formula & symmetry & case & functional & remark & result \\
\hline
amorphous Hf57Al31Ti12 oxide & - & - & ML-r2SCAN+rVV10 & a learned potential made the glass & density 7.29 g/cm³ \\
Cs18Fe7Ni6O22 & P21/c & - & ML-r2SCAN & - & static permittivity 11.7 \\
Ba$_{3}$Al/a-SiO$_{2}$ gate stack & - & - & ML-r2SCAN & a learned potential made the glass & unrelaxed work of separation 2.75 J/m² \\
In$_{0.125}$Ga$_{0.875}$As$_{0.125}$Sb$_{0.875}$/Ga$_{0.125}$In$_{0.875}$As (substrate: In$_{0.375}$Ga$_{0.625}$As(001)) & - & - & ML-HSE06 + spin-orbit coupling & this method failed a lab check & electron barrier from the first layer into the second -0.84 eV \\
Ba$_{4}$YIn$_{2}$Ir & Cmcm, orthorhombic & - & ML-PBEsol + spin-orbit coupling & - & phonon-limited resistivity at 300 K 144 μΩ cm \\
monolayer ZrS3 on NbN(100) & - & - & ML-r2SCAN+rVV10 & - & unrelaxed work of separation 2.65 J/m² \\
Ca$_{2}$EuSbO$_{6}$ & Fm-3m, cubic & - & ML-r2SCAN & - & mean electron mass 10.2 m_e \\
Pd2Li & C2/c & (001) surface & ML-r2SCAN & - & adsorption energy of NH3 by r2SCAN -0.96 eV \\
Zr$_{2}$O(VO$_{4}$)$_{2}$ & Cmce, orthorhombic & neutral O vacancy, O-rich & ML-r2SCAN & - & defect formation energy 4.52 eV \\
B$_{2}$Sb$_{12}$Te$_{15}$S$_{3}$ & P-1, triclinic & - & ML-HSE06 & - & predicted band gap 0.72 eV \\
LaScO$_{3}$/KSb$_{0.75}$Ta$_{0.25}$O$_{3}$ (substrate: LaInO$_{3}$(001)) & - & - & an ML model of a dielectric-dependent hybrid + spin-orbit coupling & this method failed a lab check & hole barrier from the first layer into the second 0.19 eV \\
Fe$_{4}$O$_{4}$(AsO$_{4}$)$_{3}$ & P-43m, cubic & - & ML-r2SCAN+U and HSE06 & - & static permittivity 9.6 \\